These calculated values have been blurred a little, so none is exact

Crystal, Symmetry, System, Theory, Remark, "Binding energy (Sc(Hf)^• + Zr(Hf)^× → (Sc(Hf)-Zr(Hf))^•, positive = bound) [eV]"
HfO2 (hafnia), Pca21, Sc-Zr pair (Sc(Hf)–Zr(Hf)), approximate HSE06, the host may rearrange around Sc_Hf(+1), 0.13